A fitted model's guesses for materials that may not exist (not simulated directly)

[ML-r2SCAN with HSE06's shift] non-crystalline Ta₂O₅–Al₂O₃–Nb₂O₅–ZrO₂ (34.5 mol% Ta₂O₅, 30.1 mol% Al₂O₃, 12.4 mol% Nb₂O₅, 23 mol% ZrO₂) (remark: a learned potential made the glass; this method failed a lab check): estimated Tauc bandgap Eg = 4.55 eV